These calculated values have been blurred a little, so none is exact.

Going by approximate r2SCAN+rVV10 with HSE06 band edges, the hole barrier from the lower sheet into the upper for the 2D heterostructure BiTeCl/PtO2 (remark: this method failed a lab check: barrier for holes) should be -1.69 eV.
The approximate r2SCAN+rVV10 with HSE06 band edges functional places the hole barrier from the lower sheet into the upper for the 2D heterostructure ZrS2/PtSeTe (remark: unreliable, as it has next to no gap; this method failed a lab check: barrier for holes) at 1.93 eV.
System: antimonene on TeO2 (remark: this method failed a lab check: barrier for holes); functional: approximate r2SCAN+rVV10 with HSE06 band edges; hole barrier from the lower sheet into the upper: -1.8 eV.
As for the 2D heterostructure HfSSe/MoTe2 (remark: this method failed a lab check: barrier for holes), the hole barrier from the lower sheet into the upper with approximate r2SCAN+rVV10 with HSE06 band edges comes out at about 0.97 eV.
In the approximate r2SCAN+rVV10 with HSE06 band edges description of Mo0.25W0.75S2 on WTeS (remark: this method failed a lab check: barrier for holes), the hole barrier from the lower sheet into the upper is about 0.3 eV.
For WSTe on SnSe2 (remark: unreliable, as it has next to no gap; this method failed a lab check: barrier for holes), we find the approximate r2SCAN+rVV10 with HSE06 band edges hole barrier from the lower sheet into the upper to be about -0.3 eV.
Estimated hole barrier from the lower sheet into the upper for the 2D heterostructure LaOBr/BiClTe (remark: this method failed a lab check: barrier for holes) (approximate r2SCAN+rVV10 with HSE06 band edges): 2.4 eV.
Here the hole barrier from the lower sheet into the upper for the 2D heterostructure MoxW1−xS2 (x = 0.75)/ZrSSe (remark: this method failed a lab check: barrier for holes) is given by approximate r2SCAN+rVV10 with HSE06 band edges as -0.22 eV.
[approximate r2SCAN+rVV10 with HSE06 band edges] The hole barrier from the lower sheet into the upper for BiI3 on BiClTe (remark: this method failed a lab check: barrier for holes) is about 1.7 eV.
Approximate r2SCAN+rVV10 with HSE06 band edges hole barrier from the lower sheet into the upper for PtSe2 on MoTeS (remark: this method failed a lab check: barrier for holes): -0.58 eV.
According to approximate r2SCAN+rVV10 with HSE06 band edges, the hole barrier from the lower sheet into the upper for the 2D heterostructure ZrSe2/PtTe2 (remark: unreliable, as it has next to no gap; this method failed a lab check: barrier for holes) equals about 1.23 eV.
The short answer is that the approximate r2SCAN+rVV10 with HSE06 band edges hole barrier from the lower sheet into the upper for the 2D heterostructure GeSe/WSe2 (remark: this method failed a lab check: barrier for holes) is -0.1 eV.
Using approximate r2SCAN+rVV10 with HSE06 band edges, we find that the hole barrier from the lower sheet into the upper for the 2D heterostructure BiOCl/HgI2 (remark: this method failed a lab check: barrier for holes) is about 1.72 eV.
Based on approximate r2SCAN+rVV10 with HSE06 band edges, the hole barrier from the lower sheet into the upper for the 2D heterostructure InSe/CdPSe3 (remark: this method failed a lab check: barrier for holes) is estimated at about 1.06 eV.
